ML estimates for materials that may not exist (not simulated directly).

[ML-r2SCAN+rVV10 with HSE06 band edges] Cu3NbTe4 [No. 215], Pd_Te center, under the most favorable growth conditions for the defect (remark: further charges may be stable): defect formation energy E^f for a mid-gap Fermi level = 2.3 eV
[ML-r2SCAN] MgN4S2Sc2Ti4 [No. 164]: bulk modulus = 178 GPa